Surrogate-model predictions

We ran surrogate HSE on the gallium-tin pair (GaSi–SnSi) in alpha-quartz silicon dioxide and found that its Eb (> 0 is attractive) for EF = Ev + Eg/2 is -0.05 eV.
We ran estimated HSE on the carbon-antimony pair (CGe–SbGe) in diamond-cubic germanium and found that its Eb (> 0 is attractive) for C_Ge^0 + Sb_Ge^+ + 2 e⁻ -> (C_Ge-Sb_Ge)^- is 0.13 eV.
When the sulfur-sulfur pair (SN–SN) in sinoite (disilicon dinitride oxide) is calculated with surrogate HSE, the Eb (> 0 is attractive) for S_N^+ + S_N^+ -> (S_N-S_N)^2+ is -0.63 eV.
When the calcium-magnesium pair (CaIn–MgGa) in CuAu-I ordered In0.5Ga0.5As in P-4m2 (atomically ordered alloy) is calculated with surrogate HSE, the Eb (> 0 is attractive) for neutral pair from neutral constituents is -0.07 eV.
We ran ML-estimated HSE on La on Cu's site next to interstitial Na in Cu2O in Pn-3m and found that its Eb (> 0 is attractive) for La_Cu^+ + Na_i^+ -> (La_Cu-Na_i)^2+ is -0.41 eV.
We ran ML-HSE on the molybdenum-gallium pair (Mo_Ga–Ga_i) in monoclinic gallium(III) oxide and found that its Eb (> 0 is attractive) for neutral pair from neutral constituents is 0.76 eV.
When the lithium-nitrogen pair (LiGa–NGa) in wurtzite gallium(III) nitride is calculated with ML-HSE, the Eb (> 0 is attractive) for EF = Ev + Eg/2 is 1.85 eV.
We ran ML-predicted HSE on the silver-lithium pair (AgAl–LiAl) in wurtzite aluminum nitride (remark: shallow levels aren't counted) and found that its (2−/−) charge transition level above the VBM is 1.75 eV.